ML-r2SCAN gives Al₂O₃-Bi₂O₃ glass (46 mol% Bi₂O₃, balance Al₂O₃) (remark: a learned potential made the glass) a zero-frequency dielectric constant of 16.3.
ML-r2SCAN predicts that amorphous Zr82Y12Pb6 oxide (remark: a learned potential made the glass) has a zero-frequency dielectric constant of 23.6.
ML-r2SCAN gives Te₆₇Si₁₉Ge₁₄ glass (remark: a learned potential made the glass) a zero-frequency dielectric constant of 15.4.
ML-r2SCAN predicts that Hf₀.₅₁Zn₀.₃₂Al₀.₁₇O₁.₀₆N₀.₃₅ glass (remark: a learned potential made the glass) has a zero-frequency dielectric constant of 17.9.
ML-r2SCAN predicts that amorphous Si57Y28Al15 oxide (remark: a learned potential made the glass) has a zero-frequency dielectric constant of 8.0.
ML-r2SCAN gives Zn₄₄S₃₁Si₂₅ glass (remark: a learned potential made the glass) a zero-frequency dielectric constant of 13.3.
ML-r2SCAN gives Ta₀.₉₃Hf₀.₀₇O₁.₇₃N₀.₄₉ glass (remark: a learned potential made the glass) a zero-frequency dielectric constant of 22.4.
ML-r2SCAN predicts that amorphous In45Ge24Sn17Zn14 oxide (remark: a learned potential made the glass) has a zero-frequency dielectric constant of 13.8.
ML-r2SCAN gives amorphous B36Al26Ni24Fe14 oxynitride with 45% N (remark: a learned potential made the glass) a zero-frequency dielectric constant of 9.3.
ML-r2SCAN gives SiO₂-GeO₂-B₂O₃ glass (26.4 mol% GeO₂ and 9.9 mol% B₂O₃, balance SiO₂) (remark: a learned potential made the glass) a zero-frequency dielectric constant of 4.12.
ML-r2SCAN predicts that Na₂O/B₂O₃-doped SiO₂ glass (9.7 mol% Na₂O and 4.6 mol% B₂O₃) (remark: a learned potential made the glass) has a zero-frequency dielectric constant of 4.65.
ML-r2SCAN gives amorphous As44Ge50Si6 (remark: a learned potential made the glass) a zero-frequency dielectric constant of 20.4.
ML-r2SCAN gives ZrO₂-SrO glass (34 mol% SrO, balance ZrO₂) (remark: a learned potential made the glass) a zero-frequency dielectric constant of 18.8.
ML-r2SCAN gives In₂O₃-B₂O₃-HfO₂ glass (35.2 mol% In₂O₃ and 28.7 mol% B₂O₃, balance HfO₂) (remark: a learned potential made the glass) a zero-frequency dielectric constant of 12.8.
ML-r2SCAN gives WO₃-doped SiO₂ glass (14 mol% WO₃) (remark: a learned potential made the glass) a zero-frequency dielectric constant of 4.45.
ML-r2SCAN gives SiO₂-ZnO-B₂O₃-K₂O glass (27.9 mol% ZnO, 10.5 mol% B₂O₃ and 5.8 mol% K₂O, balance SiO₂) (remark: a learned potential made the glass) a zero-frequency dielectric constant of 5.71.
ML-r2SCAN gives Al₂O₃-doped Ta₂O₅ glass (10 mol% Al₂O₃) (remark: a learned potential made the glass) a zero-frequency dielectric constant of 17.0.
ML-r2SCAN gives SiO₂-Al₂O₃-P₂O₅ glass (25.5 mol% Al₂O₃ and 8.7 mol% P₂O₅, balance SiO₂) (remark: a learned potential made the glass) a zero-frequency dielectric constant of 4.78.
ML-r2SCAN predicts that amorphous Ta59Cu41 oxide (remark: a learned potential made the glass) has a zero-frequency dielectric constant of 18.0.
ML-r2SCAN gives Bi₂O₃-K₂O-P₂O₅-B₂O₃ glass (29 mol% K₂O, 17 mol% P₂O₅ and 5 mol% B₂O₃, balance Bi₂O₃) (remark: a learned potential made the glass) a zero-frequency dielectric constant of 14.7.
ML-r2SCAN gives amorphous Zn48Ga37Si15 oxide (remark: a learned potential made the glass) a zero-frequency dielectric constant of 10.6.
ML-r2SCAN gives In₂O₃/ZnO/Ga₂O₃-doped SnO₂ glass (11.6 mol% In₂O₃, 7 mol% ZnO and 4.7 mol% Ga₂O₃) (remark: a learned potential made the glass) a zero-frequency dielectric constant of 14.8.
ML-r2SCAN gives Ta₂O₅-ZnO glass (40.8 mol% Ta₂O₅, balance ZnO) (remark: a learned potential made the glass) a zero-frequency dielectric constant of 17.3.
ML-r2SCAN predicts that Te₆₀Sb₂₃Ge₁₇ glass (remark: a learned potential made the glass) has a zero-frequency dielectric constant of 41.4.